At the ML-r2SCAN with HSE06 band edges level, LaIr2 on Si(110) (remark: this method failed a lab check) shows an electron barrier of 0.6 eV.
At the ML-r2SCAN+rVV10 with HSE06 band edges level, the Cu (111)/CaWO<sub>4</sub> (001) interface shows an electron barrier of 1.2 eV.
At the ML-r2SCAN+rVV10 with HSE06 band edges level, HfSiO<sub>4</sub> (100) on top of rhombohedral BaTiO<sub>3</sub> (11-20) shows a valence offset (film less substrate) of -0.6 eV.
According to ML-DFT (r2SCAN), OsFe<sub>7</sub> (#229) has a formation energy of 0.0 eV per atom.